Surrogate-model predictions

{"compound": "Pm-3m YPt3(110) on Pm-3m LaSn3(110)", "method": "ML-r²SCAN+rVV10", "work of separation [J m⁻²]": 3.3}
{"compound": "I41/amd WB(001) on Cmcm Pd3S(111)", "method": "ML-r²SCAN+rVV10", "work of separation [J m⁻²]": 3.7}
{"compound": "Hf5Al3N(10-10)/Ge2ON2(100) junction", "method": "ML-r²SCAN+rVV10", "remark": "this method failed a lab check: work of separation", "work of separation [J m⁻²]": 3.4}
{"compound": "Sb2Te(0001)/Nb3Te(100) junction", "method": "ML-r²SCAN+rVV10", "work of separation [J m⁻²]": 2.2}
{"compound": "MoGe2(101)/Ca2GeO4(100) junction", "method": "ML-r²SCAN+rVV10", "remark": "this method failed a lab check: work of separation", "work of separation [J m⁻²]": 1.3}
{"compound": "MnP-type NiSi(011)/Ru(0001) interface", "method": "ML-r²SCAN+rVV10", "remark": "this method has passed no lab check, and failed one on pairs that react", "work of separation [J m⁻²]": 4.4}
{"compound": "SrTl(100)/ZnGa2Te4(100) junction", "method": "ML-r²SCAN+rVV10", "remark": "this method failed a lab check: work of separation", "work of separation [J m⁻²]": 1.4}
{"compound": "P6422 TaSi2(0001) on R-3m CdCN2(11-20)", "method": "ML-r²SCAN+rVV10", "remark": "this method failed a lab check: work of separation", "work of separation [J m⁻²]": 1.5}
{"compound": "Lu2Si2O7(010)/Ag2O(110) junction", "method": "ML-r²SCAN+rVV10", "work of separation [J m⁻²]": 1.9}
{"compound": "Fm-3m HoTe(100) on Pm-3m Ti3InN(110)", "method": "ML-r²SCAN+rVV10", "work of separation [J m⁻²]": 2.2}
{"compound": "Tm2O2S(0001)/Li2CeN2(0001) junction", "method": "ML-r²SCAN+rVV10", "work of separation [J m⁻²]": 1.4}
{"compound": "Fm-3m PtIn2(111) on P-3m1 Sm2O2S(01-11)", "method": "ML-r²SCAN+rVV10", "remark": "this method failed a lab check: work of separation", "work of separation [J m⁻²]": 0.7}
{"compound": "P42/mnm V8N(110) on I-42d AgGaS2(101)", "method": "ML-r²SCAN+rVV10", "remark": "this method failed a lab check: work of separation", "work of separation [J m⁻²]": 3.2}
{"compound": "NbRu(110)/ZrC(100) junction", "method": "ML-r²SCAN+rVV10", "work of separation [J m⁻²]": 3.6}
{"compound": "ferroelectric orthorhombic HfO2(210)/Ca2SiO4(010) junction", "method": "ML-r²SCAN+rVV10", "work of separation [J m⁻²]": 2.5}
{"compound": "LaGa2(0001)/K(111) junction", "method": "ML-r²SCAN+rVV10", "work of separation [J m⁻²]": 1.3}
{"compound": "bixbyite-type Sc2O3(110)/CuPd(110) interface", "method": "ML-r²SCAN+rVV10", "remark": "this method failed a lab check: a work of adhesion's change between two substrates", "work of separation [J m⁻²]": 1.2}
{"compound": "Al(110)/V3B2(201) junction", "method": "ML-r²SCAN+rVV10", "work of separation [J m⁻²]": 3.3}
{"compound": "ScGe(001)/Ta2GaC(0001) junction", "method": "ML-r²SCAN+rVV10", "work of separation [J m⁻²]": 3.5}
{"compound": "I4/mmm MoSi2(101) on P63/mmc AuSn(10-10)", "method": "ML-r²SCAN+rVV10", "work of separation [J m⁻²]": 1.9}
{"compound": "GeO2(100) (rutile type)/Ru(0001) interface", "method": "ML-r²SCAN+rVV10", "remark": "this method failed a lab check: a work of adhesion's change between two substrates", "work of separation [J m⁻²]": 1.5}
{"compound": "NiSi(011)/CaZn2As2(10-11) junction", "method": "ML-r²SCAN+rVV10", "remark": "this method failed a lab check: work of separation", "work of separation [J m⁻²]": 1.4}